ML-r²SCAN predicts that RbGaP2 (P212121) has a κL (avg., isotopically pure, 300 K, r2SCAN-BTE) of 1.78 W m-1 K-1. ML-r²SCAN+U gives a pair of Hf_Zn and Zn_Hf antisite defects in Zn3Hf2O7 (Cmc21) (charge: 0) a formation energy of a close antisite pair of 0.46 eV.